Estimates for ideal, clean interfaces

According to ML-r2SCAN+rVV10, NdOCl(001) [P4/nmm] covered by NaRhO2(10-14) [R-3m] has an ideal work of separation (W_sep) of 0.6 J m⁻².